Neural-network predictions for materials that may not exist.

Crystal & Theory & Remark & Threshold shift [V] \\
\hline
a-SiO2/a-HfO2 (oxide layer: 50% Be + 50% In) & ML-DFT (r2SCAN) & a learned potential made the glass; this method failed a lab check; the HfO2 is largely crystalline & -0.038 \\
a-SiO2/a-HfO2 (oxide layer: 75% Cs + 25% Th) & ML-DFT (r2SCAN) & a learned potential made the glass; this method failed a lab check; the HfO2 is largely crystalline & -1.699 \\
a-SiO2/a-HfO2 (oxide layer: 50% Li + 50% Te) & ML-DFT (r2SCAN) & a learned potential made the glass; this method failed a lab check; the HfO2 is largely crystalline & -0.943 \\
amorphous SiO2/HfO2 with an oxide layer of Rb, at 10.9×10¹⁴ cations/cm² & ML-DFT (r2SCAN) & a learned potential made the glass; this method failed a lab check; the HfO2 is largely crystalline & -2.192 \\
a-SiO2/a-HfO2 (oxide layer: 50% La + 50% Sc) & ML-DFT (r2SCAN) & a learned potential made the glass; this method failed a lab check; the HfO2 is largely crystalline & -0.418 \\
amorphous SiO2/HfO2 with an oxide layer of 75% P and 25% Eu & ML-DFT (r2SCAN) & a learned potential made the glass; this method failed a lab check; the HfO2 is largely crystalline & -0.468 \\
amorphous SiO2/HfO2 with an oxide layer of 75% Al and 25% In & ML-DFT (r2SCAN) & a learned potential made the glass; this method failed a lab check; the HfO2 is largely crystalline & 0.093 \\
a-SiO2/a-HfO2 (oxide layer: 75% Y + 25% V) & ML-DFT (r2SCAN) & a learned potential made the glass; this method failed a lab check; the HfO2 is largely crystalline & -0.314 \\
amorphous SiO2/HfO2 with an oxide layer of 75% La and 25% P & ML-DFT (r2SCAN) & a learned potential made the glass; this method failed a lab check; the HfO2 is largely crystalline & -0.558 \\
a-SiO2/a-HfO2 (oxide layer: 75% Li + 25% Mo) & ML-DFT (r2SCAN) & a learned potential made the glass; this method failed a lab check; the HfO2 is largely crystalline & -0.866 \\
a-SiO2/a-HfO2 (oxide layer: 50% Na + 50% W) & ML-DFT (r2SCAN) & a learned potential made the glass; this method failed a lab check; the HfO2 is largely crystalline & -1.008 \\
amorphous SiO2/HfO2 with an oxide layer of 75% Be and 25% V & ML-DFT (r2SCAN) & a learned potential made the glass; this method failed a lab check; the HfO2 is largely crystalline & 0.089 \\
a-SiO2/(Mg,Li)O_x/a-HfO2 (interlayer with Mg:Li = 50:50 and 3.6×10¹⁴ cations cm⁻²) & ML-DFT (r2SCAN) & a learned potential made the glass; this method failed a lab check; the HfO2 is largely crystalline & -0.648 \\
a-SiO2/a-HfO2 (oxide layer: 75% Ti + 25% Hg) & ML-DFT (r2SCAN) & a learned potential made the glass; this method failed a lab check; the HfO2 is largely crystalline & -0.425 \\
amorphous SiO2/HfO2 with an oxide layer of 50% Dy and 50% Ra, at 3.6×10¹⁴ cations/cm² & ML-DFT (r2SCAN) & a learned potential made the glass; this method failed a lab check; the HfO2 is largely crystalline & -0.767 \\
a-SiO2/a-HfO2 (oxide layer: 75% Sc + 25% Ce) & ML-DFT (r2SCAN) & a learned potential made the glass; this method failed a lab check; the HfO2 is largely crystalline & -0.304 \\
a-SiO2/a-HfO2 (oxide layer: 75% Na + 25% Mg) & ML-DFT (r2SCAN) & a learned potential made the glass; this method failed a lab check; the HfO2 is largely crystalline & -1.325 \\
a-SiO2/a-HfO2 (oxide layer: 75% Tb + 25% Po) & ML-DFT (r2SCAN) & a learned potential made the glass; this method failed a lab check; the HfO2 is largely crystalline & -0.698 \\
a-SiO2/a-HfO2 (oxide layer: 75% U + 25% Te) & ML-DFT (r2SCAN) & a learned potential made the glass; this method failed a lab check; the HfO2 is largely crystalline & -0.391 \\
a-SiO2/a-HfO2 (oxide layer: 75% Al + 25% Pa) & ML-DFT (r2SCAN) & a learned potential made the glass; this method failed a lab check; the HfO2 is largely crystalline & 0.114 \\
a-SiO2/a-HfO2 (oxide layer: 75% Be + 25% Ce) & ML-DFT (r2SCAN) & a learned potential made the glass; this method failed a lab check; the HfO2 is largely crystalline & -0.150 \\
a-SiO2/(La,Lu)O_x/a-HfO2 (interlayer with La:Lu = 50:50 and 10.9×10¹⁴ cations cm⁻²) & ML-DFT (r2SCAN) & a learned potential made the glass; this method failed a lab check; the HfO2 is largely crystalline & -0.449 \\
amorphous SiO2/HfO2 with an oxide layer of 75% Rb and 25% Li & ML-DFT (r2SCAN) & a learned potential made the glass; this method failed a lab check; the HfO2 is largely crystalline & -1.983 \\
a-SiO2/a-HfO2 (oxide layer: 50% Nb + 50% V) & ML-DFT (r2SCAN) & a learned potential made the glass; this method failed a lab check; the HfO2 is largely crystalline & -0.267 \\